formula	symmetry	case	theory	remark	result
monoclinic K2CO3	C2/c	barium atom occupying a potassium lattice site, at the allowed chemical potentials that minimize its formation energy	ML-r2SCAN with HSE06 band edges	further charges may be stable	defect formation energy at mid-gap -0.13 eV
trigonal SnO2 (tin oxide)	P3_221	cobalt atom occupying a tin lattice site, at the allowed chemical potentials that minimize its formation energy	ML-r2SCAN with HSE06 band edges	further charges may be stable	defect formation energy at mid-gap 1.66 eV
rhombohedral InS (indium sulfide)	R3m	chlorine atom occupying a sulfur lattice site, at the allowed chemical potentials that minimize its formation energy	ML-r2SCAN+rVV10 with HSE06 band edges	further charges may be stable	defect formation energy at mid-gap 0.52 eV
tetragonal MgCu2GeTe4	I-4	nickel atom occupying a copper lattice site, at the allowed chemical potentials that minimize its formation energy	ML-r2SCAN with HSE06 band edges	further charges may be stable	defect formation energy at mid-gap 0.72 eV
CsK6Rb2Ag9Bi6	P-1	interstitial H, in the growth that favours it most	ML-r2SCAN with HSE06 band edges	further charges may be stable	defect formation energy at mid-gap 1.23 eV
Ag6SnWS8	F-43m	Ge on Sn's site, in the growth that favours it most	ML-r2SCAN with HSE06 band edges	further charges may be stable	defect formation energy at mid-gap -0.15 eV
monoclinic Hg2Ge2AsP3	C2	hydrogen at an interstitial site	an ML model of the study of a defect (r2SCAN, against HSE06's band edges)	further charges may be stable	defect formation energy for a midgap Fermi level, minimized over the allowed atomic chemical potentials 1.01 eV
rhombohedral ScInSe2 (scandium indium selenide)	R3m	magnesium atom occupying a scandium lattice site, at the allowed chemical potentials that minimize its formation energy	ML-r2SCAN+rVV10 with HSE06 band edges	further charges may be stable	defect formation energy at mid-gap 0.12 eV
triclinic Rb2GeSe3	P-1	selenium antisite on the germanium site, at the allowed chemical potentials that minimize its formation energy	ML-r2SCAN+rVV10 with HSE06 band edges	further charges may be stable	defect formation energy at mid-gap 0.93 eV
Na3AgO2	Ibam	F on O's site, in the growth that favours it most	ML-r2SCAN with HSE06 band edges	further charges may be stable	defect formation energy at mid-gap 1.83 eV
cubic Hf-Ni-Sn compound HfNiSn	F-43m	bismuth atom occupying a tin lattice site, at the allowed chemical potentials that minimize its formation energy	ML-r2SCAN with HSE06 band edges	further charges may be stable	defect formation energy at mid-gap -0.16 eV
Ca2P2S6	P21/c	Se on S's site, in the growth that favours it most	ML-r2SCAN with HSE06 band edges	further charges may be stable	defect formation energy at mid-gap 0.08 eV